| Crystal | Space group | System | Method | Activation energy for migration [eV] |
|---|---|---|---|---|
| monoclinic Na2Ho2B2TeO10 | P21/c | vacancy-mediated sodium self-diffusion, ion charge: 1, path: the easiest | ML-r²SCAN on a learned potential's paths | 0.74 |
| Ba2SrGePt2CO5 | Imm2 | Sr migration by the vacancy mechanism, charge: 2, path: the easiest | ML-HSE06 on a learned potential's paths | 1.96 |
| hexagonal Ni3B | P6322 | B_i migration, path: the easiest | ML-r²SCAN on a learned potential's paths | 1.12 |
| rhombohedral AgCrO2 | R-3m | vacancy-mediated silver self-diffusion, ion charge: 1, path: the easiest | ML-r²SCAN on a learned potential's paths | 0.61 |
| monoclinic Ca2V2O7 | C2/c | vacancy-mediated calcium self-diffusion, ion charge: 2, path: the easiest | ML-HSE06 on a learned potential's paths | 1.12 |
| monoclinic ordered Mg0.75Zn0.25O | Cm | Mg_i migration, ion charge: 2, path: the easiest | ML-r²SCAN on a learned potential's paths | 0.76 |
| rhombohedral SrMo2O6 | R-3 | vacancy-mediated oxygen self-diffusion, ion charge: -2, path: the easiest | ML-r²SCAN+U on a learned potential's paths | 0.79 |
| orthorhombic V5Si | Cmmm | vacancy-mediated vanadium self-diffusion, path: the easiest | ML-r²SCAN on a learned potential's paths | 0.65 |
| pyrochlore Gd2Sn2O7 | - | vacancy-mediated oxygen self-diffusion, ion charge: -2, path: the easiest | ML-r²SCAN on a learned potential's paths | 0.77 |
| monoclinic MgGa2C2 | P21/m | C_i migration, path: the easiest | ML-r²SCAN on a learned potential's paths | 1.04 |
| orthorhombic Sc2S3 | Fddd | Sc_i migration, ion charge: 3, path: the easiest | ML-HSE06 on a learned potential's paths | 2.14 |
| monoclinic KCdAlTe3 | C2/c | Cd_i migration, ion charge: 3, path: the easiest | ML-HSE06 on a learned potential's paths | 0.36 |
| monoclinic Rb2Sc2(SeO3)3I2 | Cm | I_i migration, ion charge: -1, path: the easiest | ML-r²SCAN on a learned potential's paths | 0.47 |
| cubic Rb2TaSbO6 | Fm-3m | vacancy-mediated oxygen self-diffusion, ion charge: -2, path: the easiest | ML-r²SCAN on a learned potential's paths | 1.33 |
| rhombohedral GaCoO3 | R32 | vacancy-mediated oxygen self-diffusion, ion charge: -2, path: the easiest | ML-r²SCAN on a learned potential's paths | 1.66 |
| orthorhombic Rh2Si | Pnma | Rh_i migration, path: the easiest | ML-r²SCAN on a learned potential's paths | 0.68 |